All results below come from a machine-learned surrogate that estimates what the named method would give; none is a calculation or measurement. Some random noise has been added.

The table lists the surrogate HSE06 association energy (neutral defects, energy cost of separating the pair) for an interstitial Zr atom complexed with a F-for-Se substitution (Zr_i–F_Se) in 2H-WSe2 as about 2.48 eV.
For interstitial B at the interface that SiGe (100) forms with Ca5Ge3 (relaxed from COD 1525750) (remark: an idealized interface), the interface segregation energy (lowest-energy interface site minus semiconductor bulk site) expected from surrogate r²SCAN is -3.17 eV.
In the case of a copper-on-cadmium substitution complexed with a barium-on-cadmium substitution (Cu_Cd–Ba_Cd) in CdTe, the pair binding energy for neutral defects (positive = bound) from surrogate HSE06 is 0.3 eV.
For an O–Na defect pair (OP–NaIn) in InP, the surrogate HSE06 E_bind (positive means attraction) for neutral pair from neutral constituents is 2.3 eV.
In the surrogate r2SCAN+rVV10 description of a film of NiAl (110) on WB (110) with N at a coverage of 0.17 ML at the interface (remark: this method has passed no lab check, and failed one on pairs that react), the work of adhesion (energy per area to part the interface into relaxed surfaces, leaving the impurity where the energy is lower) is 2.8 J/m^2.
The short answer is that the surrogate r²SCAN segregation energy per atom (most stable interface position minus a position inside the semiconductor) for a-Hf0.5Zr0.5O1.45N0.36 on Si (100) with Sn substituting for Si at the interface (remark: an idealized interface; a learned potential made the glass) is -0.2 eV.
With the surrogate r2SCAN+rVV10 functional, the relaxed work of separation (impurity left on the energetically preferred surface) for the RuAl (110)/NaCl (110) boundary decorated with 8.2e14 F atoms per square centimetre (remark: this method failed a lab check: a work of adhesion's change between two substrates) works out to 0.26 J/m^2.
The value we adopt for the surrogate HSE06 interstitial detachment energy (cost of moving the added interstitial far from the cluster, all species neutral) of Hf at an interstitial site held at the vacancy-dopant cluster Sn3V in α-germanium is 2.6 eV.
